# A fitted model's guesses for known or invented materials

Calculations on a-Sb15As9P11Se65 with ML-r2SCAN+rVV10 (remark: a learned potential made the glass) yield an elastic modulus of 17 GPa.

Calculations on In27As26I [F-43m, #216] with ML-LDA yield an elastic shear modulus of 24 GPa.

With ML-r2SCAN, we obtain for Zn2S3 [P21, #4] a ΔE_f of -0.7 eV atom⁻¹.

With ML-r2SCAN, we obtain for a solid solution of arsenic in copper at a temperature of 850 K a Gibbs free energy of grain boundary segregation of -0.6 eV.

Calculations on amorphous 63.9SiO2-30.6Ta2O5-5.4La2O3 (mol%) with ML-r2SCAN (remark: a learned potential made the glass) yield a predicted gap with tail states of 3.9 eV.

Calculations on a neutral O vacancy in LiPd3O4 [Pm-3n] (O-rich) with ML-r2SCAN yield an E_f of 2.6 eV.

Calculations on Cr on Hf's site in Hf7ZrO16 [P1] with ML-HSE06 (remark: further charges may be stable) yield an E(0/−) - E_VBM of 1.6 eV.

With ML-r2SCAN+rVV10 with HSE06 band edges, we obtain for cubic aluminum phosphide (110) with a trigonal praseodymium(III) oxide (0001) overlayer (remark: 4f levels left out) a valence-band offset (film minus the substrate) of -2.1 eV.